Approximate values from a learned model for real and hypothetical materials

CaSiN2 (P2_1/c, No. 14) by ML-r²SCAN shifted to the HSE06 gap → refractive index at 589 nm 2.10
Sc8InS4 (I4/m, No. 87) by ML-r²SCAN+rVV10 → lowest plasmon 15.6 eV